# Neural-network predictions for real and hypothetical materials (not first-principles results)

ML-r2SCAN+rVV10 run on F48HgSb8Sn3 (P-1), temp. 300 K finished: isotopically pure lattice thermal conductivity = 0.5 W/(m K)
ML-r2SCAN+rVV10 run on Ca2In2O7Si(10-1) (P21) finished: surface energy = 1.2 J/m2
ML-r2SCAN meta-GGA run on GeN2Sc4Zn (P-6m2) finished: plasma frequency = 3.9 eV
ML-r2SCAN+rVV10 run on amorphous Ta-Sc-Ti-La-O (cation ratio Ta:Sc:Ti:La = 58:22:15:5) (remark: a learned potential made the glass) finished: Young's modulus = 103 GPa
ML-r2SCAN with hybrid band edges run on Ho2Sr2O5 on top of 4H-SiC (remark: a learned potential made the glass; this method failed a lab check; 4f levels left out) finished: electron barrier = -0.4 eV
ML-r2SCAN meta-GGA run on film of crystalline Ta3Pt on HfO2 (remark: a learned potential made the glass; this method failed a lab check) finished: effective work function = 3.9 eV
ML-r2SCAN meta-GGA run on bcc chromium metal, single arsenic impurity atom finished: heat of solution from its element = 0.5 eV
ML-r2SCAN+rVV10 with HSE06 band edges run on F-43m SiC(110) on P-31m CaSb2O6(11-20) finished: valence offset (film less substrate) = 2.8 eV